According to ML-DFT-r2SCAN, Ir₂Ti (Cmmm) has a bulk modulus B of 291 GPa.
At the ML-HSE06 + SOC level, the In₀.₈₁₂₅Al₀.₁₈₇₅As₀.₄₃₇₅P₀.₅₆₂₅/ZnSTe (Te fraction 0.625) interface on a (110) InP₀.₉₃₇₅Sb₀.₀₆₂₅ substrate (remark: this method failed a lab check) shows a CBO (second layer relative to the first layer) of 0.44 eV.
According to ML-DFT-r2SCAN, In₂C (P6₃/mcm) has a bulk modulus B of 61 GPa.
At the ML-DFT-r2SCAN level, a Sn₂ThAc₃GeC(0001) slab (P3m1) shows a ΔE_H₂O* (r2SCAN) of -0.86 eV.
According to ML-r²SCAN+rVV10, CoNa₆Se₄ (P6₃mc) (300 K) has an isotopically pure κ_ph of 1.16 W/m·K.
At the ML-r²SCAN+rVV10 level, melt-quenched amorphous Ga₂O₃-In₂O₃-Al₂O₃ (molar ratio 45:27:28) (remark: a learned potential made the glass) shows a Young's modulus of 119 GPa.
According to ML-DFT-r2SCAN, V and Mn on each other's sites in VMn2N9 (P4/mmm) (charge: 0) has a close anti-site pair energy of 0.41 eV.
At the ML-r²SCAN with HSE06 band edges level, the Hf₂Ga₃/diamond (111) interface (remark: this method failed a lab check) shows an n-type Schottky barrier height of 4.02 eV.
According to ML-r²SCAN+rVV10, cubic NiSi₂ (110)/TiGe (100) (Fm-3m), fit 2 (remark: this method failed a lab check) has an interfacial work of separation of 1.86 J m-2.
At the ML-DFT-r2SCAN level, amorphous Y46Si39Al11La4 oxide (remark: a learned potential made the glass) shows a dielectric constant κ (static) of 11.7.
According to ML-r²SCAN+rVV10 with HSE06 band edges, N incorporated on the As sublattice (NAs) in LaAs₂ (P2₁/c) (remark: further charges may be stable) has a transition level ε(0/1−) measured from the VBM of 0.34 eV.
At the ML-DFT-HSE06 level, amorphous Ge29Si6Te31Se34 (remark: a learned potential made the glass) shows a predicted bandgap energy with band tails omitted of 1.64 eV.
According to ML-DFT-r2SCAN, Be₈Ni₄Co (I4/mmm) has a plasma energy of 4.52 eV.
At the ML-r²SCAN+rVV10 level, Fm-3m NaCl(100) on R-3m Sb(0001) (remark: this method failed a lab check) shows an interfacial work of separation of 0.24 J m-2.
According to ML-r²SCAN+rVV10, monolayer Sb₂Te₃ supported on Rh (111) has a work of separation without relaxation of 2.00 J m-2.
According to ML-DFT-r2SCAN, melt-quenched amorphous HfO₂-SrO-SiO₂ (molar ratio 84:11:5) (remark: a learned potential made the glass) has a dielectric constant κ (static) of 17.2.